Estimates from a network trained on simulations for real and hypothetical materials:

Formula; Symmetry; System; Method; Remark; Result
LaCuO2; R-3m, rhombohedral; Mn_Cu center, growth conditions giving the lowest defect formation energy; ML-r2SCAN with HSE06 band edges; further charges may be stable; formation energy E_f of the defect with charge -1 for a Fermi level at the top of the valence band 5.60 eV
ThTe2; P6/mmm, hexagonal; -; ML-DFT-r2SCAN; -; real part of the dielectric function at 633 nm 12.6
SrAl3Ga4; P4/mmm, tetragonal; -; ML-DFT-r2SCAN; -; imaginary dielectric function ε_2 (interband only) at 5 eV 3.94
MoSeS; P-6m2, hexagonal; H_i center; ML-DD-RSH-CAM; further charges may be stable; donor level (1+/0) below E_c 0.01 eV